Estimates for ideal, clean interfaces

Q: What does ML-estimated r2SCAN+rVV10 give for tetragonal TeO2(101) covered by cubic PbTe(100)?
A: The ideal work of separation (W_sep) is 0.48 J m⁻².

Task: estimate the ML-estimated r2SCAN+rVV10 result for orthorhombic PtSi(100) covered by hexagonal NbSe2(0001).
Answer: ideal work of separation (W_sep) 1.15 J m⁻²

Task: estimate the ML-estimated r2SCAN+rVV10 result for cubic CdF2(110) covered by rhombohedral NaHF2(11-20).
Answer: ideal work of separation (W_sep) 0.83 J m⁻²

Task: estimate the ML-estimated r2SCAN+rVV10 result for trigonal MgI2(0001) covered by tetragonal TiH2(101) (remark: this method failed a lab check: work of separation).
Answer: ideal work of separation (W_sep) 0.2 J m⁻²

Task: estimate the ML-estimated r2SCAN+rVV10 result for I-4 Cu2ZnSnS4(100) on R-3c LaAlO3(01-12).
Answer: ideal work of separation (W_sep) 1.09 J m⁻²

Task: estimate the ML-estimated r2SCAN+rVV10 result for hexagonal Zr(10-10) covered by tetragonal Sn(110).
Answer: ideal work of separation (W_sep) 2.88 J m⁻²

Q: What does ML-estimated r2SCAN+rVV10 give for Na(110) on Pd2Si(11−21) (remark: this method has passed no lab check, and failed one on pairs that react)?
A: The separation work is 1.47 J m⁻².

Q: What does ML-estimated r2SCAN+rVV10 give for trigonal SrMg2N2(10-11) covered by orthorhombic Ba2ZnSb2(010)?
A: The ideal work of separation (W_sep) is 0.5 J m⁻².